Machine-learning estimates, not calculations

Crystal  Space group  Case  Theory  Result
indium gallium zinc oxide  P2/m  complex of substitutional Re on the Zn site and interstitial K (Re_Zn–K_i), ordered alloy  estimated HSE  Eb (Re_Zn^{+3} + K_i^{+1} -> (Re_Zn–K_i)^{+4}, positive means attraction) -1.05 eV
o-hafnium dioxide  Pca2_1  complex of substitutional Ti on the Hf site and interstitial Cr (Ti_Hf–Cr_i)  ML-predicted HSE  Eb (Ti_Hf^{-1} + Cr_i^{+1} -> (Ti_Hf–Cr_i)^{0}, positive means attraction) 0.87 eV
germanium-I  -  complex of interstitial K and interstitial Li (K_i–Li_i)  surrogate HSE  Eb (neutral pair from neutral constituents, positive means attraction) -0.16 eV
alpha-Al2O3  R-3c  Li on Al's site next to Zn on Al's site  estimated HSE  Eb (Li_Al^{0} + Zn_Al^{0} -> (Li_Al–Zn_Al)^{0}, positive means attraction) 0.54 eV
zinc-blende SiGe  F-43m  complex of substitutional O on the Ge site and substitutional P on the Ge site (OGe–PGe), ordered alloy  ML-estimated HSE  Eb (O_Ge^{0} + P_Ge^{+1} -> (O_Ge–P_Ge)^{+1}, positive means attraction) 0.56 eV
β-gallia  -  complex of substitutional Fe on the Ga site and interstitial Cu (Fe_Ga–Cu_i)  ML-estimated HSE  Eb (Fe_Ga^{0} + Cu_i^{+1} -> (Fe_Ga–Cu_i)^{+1}, positive means attraction) 0.19 eV
cubic gallium(III) antimonide  -  complex of substitutional Al on the Ga site and a Ga antisite on the Sb site (AlGa–GaSb)  surrogate HSE  Eb (Al_Ga^{0} + Ga_Sb^{-1} -> (Al_Ga–Ga_Sb)^{-1}, positive means attraction) 0.14 eV
zinc-blende cadmium(II) telluride  F-43m  complex of substitutional Ag on the Cd site and substitutional Zn on the Cd site (AgCd–ZnCd)  ML-predicted HSE  Eb (neutral pair from neutral constituents, positive means attraction) 0.06 eV
cubic gallium(III) phosphide  -  complex of substitutional Sc on the Ga site and a P vacancy (ScGa–VP)  estimated HSE  Eb (neutral pair from neutral constituents, positive means attraction) 0.75 eV
α-quartz silicon dioxide  P3_221  complex of interstitial Cu and interstitial Cu (Cu_i–Cu_i)  ML-estimated HSE  Eb (Cu_i^{-1} + Cu_i^{+1} -> (Cu_i–Cu_i)^{0}, positive means attraction) 2.58 eV
monoclinic zirconium oxide  -  complex of substitutional S on the O site and substitutional Si on the Zr site (SO–SiZr)  ML-predicted HSE  Eb (S_O^{+6} + Si_Zr^{0} -> (S_O–Si_Zr)^{+6}, positive means attraction) 2.3 eV
zinc-blende indium(III) phosphide  F-43m  complex of substitutional Ca on the In site and interstitial C (Ca_In–C_i)  ML-estimated HSE  Eb (Ca_In^{-1} + C_i^{+1} -> (Ca_In–C_i)^{0}, positive means attraction) 0.81 eV
cubic indium sesquioxide  -  complex of substitutional Ni on the In site and substitutional Ti on the In site (NiIn–TiIn)  ML-predicted HSE  Eb (Ni_In^{0} + Ti_In^{+1} -> (Ni_In–Ti_In)^{+1}, positive means attraction) 0.09 eV
diamond cubic elemental silicon  Fd-3m  complex of Pd on a lattice site and interstitial F (Pd_Si–F_i)  ML-estimated HSE  Eb (neutral pair from neutral constituents, positive means attraction) 1.34 eV
zinc-blende gallium(III) arsenide  F-43m  complex of substitutional O on the As site and interstitial Cr (O_As–Cr_i)  ML-estimated HSE  Eb (O_As^{+1} + Cr_i^{0} -> (O_As–Cr_i)^{+1}, positive means attraction) 0.93 eV
wurtzite gallium(III) nitride  -  complex of substitutional In on the Ga site and substitutional Se on the N site (InGa–SeN)  ML-predicted HSE  Eb (In_Ga^{0} + Se_N^{+1} -> (In_Ga–Se_N)^{+1}, positive means attraction) -0.19 eV
wurtzite beryllia  -  complex of substitutional Ge on the Be site and interstitial Co (Ge_Be–Co_i)  ML-estimated HSE  Eb (Ge_Be^{-2} + Co_i^{0} -> (Ge_Be–Co_i)^{-2}, positive means attraction) 2.36 eV
zinc-blende ZnSe  -  complex of substitutional As on the Zn site and substitutional Ga on the Zn site (AsZn–GaZn)  ML-HSE  Eb (As_Zn^{+1} + Ga_Zn^{+1} -> (As_Zn–Ga_Zn)^{+2}, positive means attraction) -0.16 eV
cubic BAs  F-43m  S on As's site next to Zr on B's site  ML-estimated HSE  Eb (EF at the CBM, positive means attraction) 1.48 eV
zinc-blende boron nitride  -  complex of substitutional Cl on the N site and interstitial Li (Cl_N–Li_i)  ML-HSE  Eb (EF at the VBM, positive means attraction) -1.52 eV
ZrSiO4  I41/amd  Li on Zr's site next to Mo on Zr's site  surrogate HSE  Eb (Li_Zr^{-1} + Mo_Zr^{+2} -> (Li_Zr–Mo_Zr)^{+1}, positive means attraction) 0.75 eV
rutile germanium oxide  P4_2/mnm  complex of substitutional La on the Ge site and a Ge vacancy (LaGe–VGe)  ML-HSE  Eb (La_Ge^{-1} + V_Ge^{-1} -> (La_Ge–V_Ge)^{-2}, positive means attraction) 1.78 eV
4H-carborundum  -  complex of substitutional Be on the Si site and substitutional In on the C site (BeSi–InC)  ML-estimated HSE  Eb (EF at midgap, positive means attraction) 2.18 eV
rock-salt magnesia  -  complex of substitutional Cu on the Mg site and substitutional Hf on the Mg site (CuMg–HfMg)  estimated HSE  Eb (Cu_Mg^{+1} + Hf_Mg^{+2} -> (Cu_Mg–Hf_Mg)^{+3}, positive means attraction) -0.64 eV